Within ML-r²SCAN+U, MgMnMo2O8 in C2/m is found to have an effective mass of electrons of 6.0 m_0. an I4/mmm In(110)/F4̄3m SiGe(110) Schottky contact was studied in ML-r²SCAN+rVV10 with HSE06 band edges (remark: this method failed a lab check), where its electron Schottky barrier equals 0.85 eV. Within ML-HSE06 hybrid DFT, orthorhombic YTaO₄ in Cmc2₁ is found to have an estimated band-gap energy of 5.15 eV. Within ML-r²SCAN+rVV10, amorphous Al₀.₄₅B₀.₂₃Si₀.₁₉Y₀.₁₃O₁.₅₉₅ (remark: a learned potential made the glass) is found to have a mass density (ρ) of 3.03 g/cm^3. amorphous Ge₃₁Si₅Te₆₄ was studied in ML-r²SCAN+D3 (remark: a learned potential made the glass), where its energy of formation equals 0.06 eV per atom. amorphous Ga54In32Al14 oxide was studied in ML-r2SCAN meta-GGA (remark: a learned potential made the glass), where its zero-frequency dielectric constant equals 12.5. amorphous Pb56Y31Si13 oxide was studied in ML-r2SCAN meta-GGA (remark: a learned potential made the glass), where its zero-frequency dielectric constant equals 17.9. Within ML-r2SCAN meta-GGA, orthorhombic Y₂RhIrIn₄ in Amm2 is found to have a bulk modulus B of 99 GPa. tetragonal CsCaPO₄ in I4̄ was studied in ML-r2SCAN meta-GGA, where its bulk modulus B equals 35.8 GPa. a Sr₃Pd/a-SiO₂ gate stack was studied in ML-r2SCAN meta-GGA (remark: a learned potential made the glass), where its work of separation W_sep without relaxation equals 2.51 J m⁻². orthorhombic Y₂In in Pnma was studied in ML-r2SCAN meta-GGA, where its electrical resistivity at 300 K equals 104 μΩ cm. the tetragonal Ti₂GaAl (102) surface in P4/mmm was studied in ML-r2SCAN meta-GGA, where its work function equals 4.28 eV.